Estimates, from a fitted model

Columns: ML-estimated shear modulus [GPa]; ML-estimated θ_D [kelvin]
Dy2BaAl2O7: 96 515
Co0.85W0.15Ir: 151 386
TaNbV: 48.9 274
Mn9Ga2S3O21: 35.5 427
Al0.46Pt3.54: 75 249
dinickel germanide (Ni2Ge): 49.1 339
Mg2Si0.79Sn0.2Sb0.003As0.007: 44.4 508
NiFe2S4: 38.7 370
K6CrF12: 11.3 273
NaFe0.3Cu0.7As (Ibam): 20.9 247
TaC0.9016W0.0784 (Fm-3m): 202 537
BaNaF3: 30.8 352
Nb2InSi: 79 349
Sc3B14: 127 940
Ce0.1Pr0.9: 15.0 142
Y5Al2Si: 38.7 305
Nd12Sc3IrSe9N10: 45.7 294
Gd2SrBi2O7: 43.9 304
TaSbCr2O8: 115 571
Cr2Fe3Gd6O21Pb3: 54 350
Co2MnSn0.12Sb0.88: 71 357
Cs4WI8: 4.89 90.5
AlSV: 76 506
Hg0.2Zn0.8: 29.2 228
ZrFeF6: 17.2 280
orthorhombic HoNiN2 (No. 38): 93 407
cubic CoPb (No. 221): 43.1 226
Sr0.92V0.08Ge3: 31.2 282
Ca5Ge2C2O13: 36.2 461
ZrMoTe: 51 280
Na3SbOs3Se6S4: 16.5 184
Yb0.72Eu0.28Ni3: 54 294